# Output of a DFT surrogate for known or invented materials (not first-principles results)

According to ML-r2SCAN with HSE06 band edges, S replacing F in GaZnBaF₇ in P2₁/c, No. 14 (in the growth limit that most favours this defect) (remark: further charges may be stable) has a formation energy with Fermi level in mid gap of 2.14 eV.
According to an ML model of the study of a defect (r2SCAN, against HSE06's band edges, with one trapped carrier's self-interaction removed), Mg replacing Al in AlInN₂ in Pmc2₁, No. 26 (remark: further charges may be stable) has a defect's formation energy in mid-gap, under the growth that favours it of 0.93 eV.
According to ML-r2SCAN+rVV10 with HSE06 band edges, F replacing Te in Sb₂TeSe₂ in R3m, No. 160 (in the growth limit that most favours this defect) (remark: further charges may be stable) has a formation energy with Fermi level in mid gap of 0.86 eV.
At the ML model of the study of a defect (r2SCAN, against HSE06's band edges) level, a Cl interstitial in WMgO₄ in P2/c, No. 13 (remark: further charges may be stable) shows a defect's formation energy in mid-gap, under the growth that favours it of 5.62 eV.
According to ML-r2SCAN with HSE06 band edges, an Ag-on-In antisite defect in AgFeInNa₃Se₅ in P2₁/m, No. 11 (in the growth limit that most favours this defect) (remark: further charges may be stable) has a formation energy with Fermi level in mid gap of 0.37 eV.
According to ML-r2SCAN with HSE06 band edges, Mg replacing Ga in monoclinic Ga₂CaO₄ (in the growth limit that most favours this defect) (remark: further charges may be stable) has a formation energy with Fermi level in mid gap of 1.32 eV.
At the ML-r2SCAN with HSE06 band edges level, Sb on Ga's site in Sr3Ga2Sb4 in C2/c (in the growth that favours it most) (remark: further charges may be stable) shows a formation energy with Fermi level in mid gap of 1.23 eV.
According to ML-r2SCAN+rVV10 with HSE06 band edges, Rh replacing Hg in hexagonal HgO (in the growth limit that most favours this defect) (remark: further charges may be stable) has a formation energy with Fermi level in mid gap of 1.14 eV.
According to an ML model of the study of a defect (r2SCAN, against HSE06's band edges), C replacing O in OsKCsO₄ in P1̄, No. 2 (remark: further charges may be stable) has a defect's formation energy in mid-gap, under the growth that favours it of 4.95 eV.
According to ML-r2SCAN with HSE06 band edges, Yb replacing Ca in Ca₃SrGe₂ in Pmc2₁, No. 26 (in the growth limit that most favours this defect) (remark: further charges may be stable) has a formation energy with Fermi level in mid gap of 0.00 eV.
At the ML-r2SCAN with HSE06 band edges level, a missing Te atom in Mg₄Te₃S in R3m, No. 160 (in the growth limit that most favours this defect) (remark: further charges may be stable) shows a formation energy with Fermi level in mid gap of 1.41 eV.
According to ML-r2SCAN+rVV10 with HSE06 band edges, a S-on-In antisite defect in InNdS₃ in Cmc2₁, No. 36 (in the growth limit that most favours this defect) (remark: further charges may be stable) has a formation energy with Fermi level in mid gap of 1.46 eV.